Ag₂SbAsCl₁₂ (space group P1, #1) | ML-r²SCAN + spin-orbit coupling | magnitude of the conduction-band spin splitting: 0 meV
TiFrFP₂O₉ (space group P2₁/c, #14) | ML-r²SCAN + spin-orbit coupling | magnitude of the conduction-band spin splitting: 0 meV
As20H12Cl2HgB2 (space group P2/c) | ML-r²SCAN + spin-orbit coupling | magnitude of the conduction-band spin splitting: 0 meV
Ga₁₂V₂BaO₂₄ (space group P6₃mc, #186) | ML-r²SCAN + spin-orbit coupling | magnitude of the conduction-band spin splitting: 0 meV
Rb₂P₁₄H₃₀C₅N₁₀ (space group P1̄, #2) | ML-r²SCAN + spin-orbit coupling | magnitude of the conduction-band spin splitting: 0 meV
TiFe₂Ba₃O₈ (space group Ama2, #40) | ML-r²SCAN + spin-orbit coupling | magnitude of the conduction-band spin splitting: 0 meV
Ac₂SiCl₂ (space group P3̄m1, #164) | ML-r²SCAN + spin-orbit coupling | magnitude of the conduction-band spin splitting: 0 meV
In₂Cd₂S₅ (space group P6₃mc, #186) | ML-r²SCAN + spin-orbit coupling | magnitude of the conduction-band spin splitting: 0 meV
Zr₂Li₆O₇ (space group C2/c, #15) | ML-r²SCAN + spin-orbit coupling | magnitude of the conduction-band spin splitting: 0 meV
BiAg₃Te₃ (space group R3c, #161) | ML-r²SCAN + spin-orbit coupling | magnitude of the conduction-band spin splitting: 106 meV
K2Zn(GeO3)2 (space group R-3m) | ML-r²SCAN + spin-orbit coupling | magnitude of the conduction-band spin splitting: 0 meV
Zn₅TeS₄ (space group R3m, #160) | ML-r²SCAN + spin-orbit coupling | magnitude of the conduction-band spin splitting: 0 meV
HgNa₂SiO₄ (space group I4̄, #82) | ML-r²SCAN + spin-orbit coupling | magnitude of the conduction-band spin splitting: 0 meV
Ca₃BO₃As (space group P6₃/mmc, #194) | ML-r²SCAN + spin-orbit coupling | magnitude of the conduction-band spin splitting: 0 meV
RbInGa2F8 (space group Pmmn) | ML-r²SCAN + spin-orbit coupling | magnitude of the conduction-band spin splitting: 0 meV
CdCaSrSb₂ (space group Cmc2₁, #36) | ML-r²SCAN + spin-orbit coupling | magnitude of the conduction-band spin splitting: 0 meV